{"compound": "Cu2Ga6K2Se3S8", "space_group": "#9", "method": "ML-optB88-vdW", "formation energy [eV per atom]": -0.79}